Q: What does ML-DFT (r2SCAN) give for Ba2CaMg2 (space group P4/mbm, tetragonal)?
A: The shear modulus is 8.1 GPa.

Q: What does ML-r2SCAN+rVV10 give for CdZnPF (space group I41/a, tetragonal)?
A: The shear modulus is 17.5 GPa.

Q: What does ML-DFT (r2SCAN) give for AgCa2AlSe4 (space group Pmn21, orthorhombic)?
A: The shear modulus is 10.7 GPa.

Q: What does ML-DFT (r2SCAN) give for InNbMo6 (space group Pbam, orthorhombic)?
A: The shear modulus is 104 GPa.

Task: estimate the ML-DFT (r2SCAN) result for Na3Y3BiB2 (space group P4/nmm, tetragonal).
Answer: shear modulus 20.5 GPa

Task: estimate the ML-DFT (r2SCAN) result for Ga6Mo9N13 (space group R3m, rhombohedral).
Answer: shear modulus 135 GPa

Q: What does ML-DFT (r2SCAN) give for Fe3Ni10Bi16Ru15Rh6 (space group P1, triclinic)?
A: The shear modulus is 50 GPa.

Task: estimate the ML-r2SCAN+rVV10 result for LaIBr2 (space group C2/m, monoclinic).
Answer: shear modulus 6.2 GPa

Task: estimate the ML-DFT (r2SCAN) result for Zr5ZnIn4Fe3Pd21 (space group P1, triclinic).
Answer: shear modulus 48.3 GPa

Q: What does ML-r2SCAN+rVV10 give for CaYZr7N8 (space group P42/mnm, tetragonal)?
A: The shear modulus is 149 GPa.

Task: estimate the ML-r2SCAN+rVV10 result for In4SbSe3 (space group I4/mmm, tetragonal).
Answer: shear modulus 27.7 GPa

Task: estimate the ML-r2SCAN+rVV10 result for Mg3Ga6As8 (space group Pmm2, orthorhombic).
Answer: shear modulus 34.8 GPa